Estimates for ideal, clean interfaces

When the Ag(001)/FeSi-type RhSi(110) interface is calculated with surrogate r²SCAN+rVV10 (remark: this method has passed no lab check, and failed one on pairs that react), the W_sep is 2.14 J/m^2.
When cubic TaN(100) on a HfS2(0001) substrate is calculated with surrogate r²SCAN+rVV10 (remark: this method failed a lab check: work of separation), the W_sep is 1.39 J/m^2.